crystal, theory, remark, mass density [g cm⁻³]
a-Ge77N23, ML-DFT (r2SCAN), a learned potential made the glass, 5.0
a-Ga17Te38Se22S23, ML-r²SCAN+rVV10, a learned potential made the glass, 4.7